A fitted model's guesses for possibly hypothetical materials (not first-principles results).

With ML-r2SCAN+rVV10, we obtain for double perovskite YSr₂SbO₆ a hole effective mass mh* of 5 m_0.
With ML-r2SCAN+rVV10, we obtain for melt-quenched amorphous Co₃₉Mg₅Se₅₆ (remark: a learned potential made the glass) a Young's modulus of 42 GPa.
Calculations on Mg₇HgTe₈ (space group C2) with ML-HSE06 yield a predicted energy gap of 2.6 eV.
Calculations on Sn₂Ir₂Ti (space group R3̄) with ML-r2SCAN yield a modulus of elasticity in shear of 60 GPa.
With ML-HSE06, we obtain for Hf₂Ge₂Mo₃O₁₇ (space group Pbam) a total (electronic + ionic) dielectric constant of 9.
Calculations on Al and Eu on each other's sites in Eu3AlN3 (space group P321) (charge: 0) with ML-r2SCAN+rVV10 yield a swap energy ΔE_swap for two nearby atoms of 3.2 eV.
Calculations on melt-quenched amorphous Se₆₅Si₂₅Te₁₀ with an ML model of a learned potential yield a volumetric mass density of 3.4 g cm⁻³.
With ML-r2SCAN with HSE06's shift, we obtain for melt-quenched amorphous Ti₀.₇₈Bi₀.₁₂Pb₀.₁O₁.₈₄ (remark: a learned potential made the glass; this method failed a lab check) a predicted Eg (Tauc) of 3.7 eV.
With ML-r2SCAN+rVV10, we obtain for amorphous Ti70N30 oxide (remark: a learned potential made the glass) a ΔE_form of -2.8 eV atom⁻¹.
Calculations on Zn₃Lu on zirconia, with 4.5 interfacial O atoms per nm² with ML-r2SCAN (remark: a learned potential made the glass; this method failed a lab check) yield an effective metal work function of 3.7 eV.
Calculations on an Ag₂BaSnS₄(001)/calcium pyrovanadate (101) heterostructure with ML-r2SCAN+rVV10 with HSE06 band edges yield a hole barrier from the film into the substrate of 3.2 eV.
Calculations on BiPdSr (space group F4̄3m) with ML-r2SCAN, quasi-harmonic to first order yield an average linear CTE at room temperature (r2SCAN) of 18 ppm/°C.
With ML-r2SCAN, we obtain for the neutral selenium vacancy (V_{Se}) in Sm₂Se₂Te (space group I4/mmm) (Se-rich) a formation energy of 3.7 eV.
Calculations on LaAcO₃ (space group Pnma) with ML-r2SCAN yield a hole effective mass mh* of 1.9 m_0.
Calculations on Be3Br2 (space group Fdd2) with ML-r2SCAN+D4 yield a formation energy per atom of -0.4 eV atom⁻¹.
With ML-r2SCAN, we obtain for the (110) surface of Hf3NbC3N (space group Pm-3m) a work function of 3.1 eV.
With ML-r2SCAN, we obtain for melt-quenched amorphous As₁₀Ge₃₆Se₅₄ (remark: a learned potential made the glass) a static relative permittivity εr of 13.
With ML-r2SCAN with HSE06's shift, we obtain for melt-quenched amorphous Ge₂₇S₄₄Se₂₉ (remark: a learned potential made the glass; this method failed a lab check) a predicted Eg (Tauc) of 2.1 eV.
Calculations on the InₓGa₁₋ₓAs (x = 0.3125)/In₀.₁₈₇₅Al₀.₈₁₂₅As₀.₉₃₇₅P₀.₀₆₂₅ heterojunction, coherently strained to (001)-oriented AlAs₀.₆₈₇₅Sb₀.₃₁₂₅ with ML-HSE06 + SOC (remark: this method failed a lab check) yield an electron barrier from the first layer into the second layer of 0.7 eV.
With ML-HSE06, we obtain for bismuth-site tungsten (W_{Bi}) in BiAgSe₂ (space group R3̄m) (remark: further charges may be stable) a (0/1−) thermodynamic transition level above the valence band edge of 0.6 eV.
With ML-r2SCAN+rVV10, we obtain for copper gallium diselenide (110) covered by bismuth orthosilicate (100) (remark: this method failed a lab check) a separation work of 0.5 J m⁻².
With ML-r2SCAN, we obtain for the (110) SnCaGeO₅ surface (space group P1̄) an ionization energy of 6.9 eV.
Calculations on WAl₅MgO₆F₁₁ (space group Cmcm) with ML-HSE06 yield a predicted energy gap of 4.7 eV.
With ML-HSE06 + SOC, we obtain for the InₓGa₁₋ₓAs (x = 0.5625)/InₓGa₁₋ₓSb (x = 0.25) heterojunction, coherently strained to (001)-oriented AlSb (remark: this method failed a lab check) an electron barrier from the first layer into the second layer of 0.7 eV.